Li3Ta7O19 in No. 76
functional: ML-r²SCAN
hole mass: 6.2 m_e